Surrogate-model predictions

1. 2H-MoS2 (P63/mmc), Ge on Mo's site next to a vacancy of S: surrogate HSE06 hybrid DFT binding energy (positive if they attract) (between neutral defects) 0.67 eV
2. ordered Hf₀.₅Zr₀.₅O₂ (No. 7), Cu–Fe defect pair (CuHf–FeHf), alloy with ordered site occupancy: estimated HSE06 hybrid DFT (remark: shallow levels aren't counted) transition level above valence band (-1/-2) 1.27 eV
3. β-N₄Si₃ (No. 176), Se–O defect pair (Se_N–Oᵢ): surrogate HSE06 hybrid DFT (remark: shallow levels aren't counted) transition level below conduction band (+1/-1) 4.11 eV
4. GaInO₄Zn (No. 10), Hf–Hf defect pair (HfIn–HfZn), alloy with ordered site occupancy: ML-estimated HSE06 hybrid DFT binding energy (positive if they attract) (Hf_In(+1) + Hf_Zn(+2) → Hf_In–Hf_Zn(+3)) -0.29 eV
5. monoclinic O₂Zr (No. 14), Be–Zn defect pair (BeZr–ZnZr): ML-HSE06 hybrid DFT (remark: shallow levels aren't counted) transition level above valence band (+1/0) 0.58 eV
6. sapphire (Al₂O₃), Cu–H defect pair (Cuᵢ–Hᵢ): ML-HSE06 hybrid DFT (remark: shallow levels aren't counted) transition level above valence band (+4/+3) 0.38 eV
7. 4H-CSi, O–N defect pair (O_Si–Nᵢ): ML-predicted HSE06 hybrid DFT (remark: shallow levels aren't counted) transition level above valence band (+2/+1) 0.15 eV
8. low quartz (O₂Si), Li–Mg defect pair (LiSi–MgSi): surrogate HSE06 hybrid DFT binding energy (positive if they attract) (Li_Si(-1) + Mg_Si(-1) → Li_Si–Mg_Si(-2)) 1.75 eV
9. m-HfO₂, Y–Li defect pair (Y_Hf–Liᵢ): estimated HSE06 hybrid DFT (remark: shallow levels aren't counted) transition level above valence band (0/-1) 5.58 eV
10. rhombohedral FOY, vacancy-assisted diffusion of substitutional Ti on Y sites, q=-2: surrogate r2SCAN meta-GGA migration barrier 3.05 eV
11. monoclinic Ga₂O₃, Cl–Mn defect pair (Cl_O–Mnᵢ): estimated HSE06 hybrid DFT (remark: shallow levels aren't counted) transition level above valence band (+4/+3) 1.07 eV
12. rhombohedral AlLaO₃, In–Sb defect pair (InLa–SbAl): ML-HSE06 hybrid DFT binding energy (positive if they attract) (In_La(0) + Sb_Al(+2) → In_La–Sb_Al(+2)) 0.24 eV
13. hafnon (HfO₄Si), Mg–Mg defect pair (MgHf–MgHf): ML-HSE06 hybrid DFT binding energy (positive if they attract) (Mg_Hf(0) + Mg_Hf(0) → Mg_Hf–Mg_Hf(0)) 1.12 eV
14. cuprite Cu₂O, Moᵢ migration, q=+2: estimated r2SCAN meta-GGA migration barrier 0.87 eV
15. BAs (F-43m), C migration by the interstitial mechanism, zinc-blende, charge +2: ML-predicted r2SCAN meta-GGA migration barrier 1.21 eV
16. zincblende AlAs (No. 216), C–Si defect pair (CAl–SiAl): ML-HSE06 hybrid DFT binding energy (positive if they attract) (C_Al(+1) + Si_Al(+1) → C_Al–Si_Al(+2)) -0.28 eV
17. rutile GeO₂, Co–Fe defect pair (Coᵢ–Feᵢ): ML-estimated HSE06 hybrid DFT (remark: shallow levels aren't counted) transition level above valence band (+2/+1) 2.98 eV
18. zinc-blende GaAs (F-43m), B on Ga's site next to Ta on Ga's site: surrogate HSE06 hybrid DFT binding energy (positive if they attract) (B_Ga(0) + Ta_Ga(0) → B_Ga–Ta_Ga(0)) 0.09 eV
19. rocksalt MgO, Al–Be defect pair (AlMg–BeMg): ML-HSE06 hybrid DFT (remark: shallow levels aren't counted) transition level above valence band (+2/+1) 0.08 eV
20. h-BN (No. 194), Na–Ni defect pair (Naᵢ–Niᵢ): estimated HSE06 hybrid DFT (remark: shallow levels aren't counted) transition level below conduction band (0/-1) 1.48 eV
21. C (Fd-3m), Mg on C's site next to Sr on C's site: ML-predicted HSE06 hybrid DFT binding energy (positive if they attract) (between neutral defects) 8.02 eV
22. zinc-blende GaP (F-43m), W on Ga's site next to a vacancy of P: ML-HSE06 hybrid DFT (remark: shallow levels aren't counted) transition level above valence band (+2/+1) 0.35 eV
23. rhombohedral LiO₃Ta, Geᵢ migration, q=+4: ML-predicted r2SCAN meta-GGA migration barrier 2.27 eV
24. wurtzite GaN (P63mc), Mn on Ga's site next to S on N's site: ML-predicted HSE06 hybrid DFT binding energy (positive if they attract) (Fermi level at the conduction band's bottom) 0.85 eV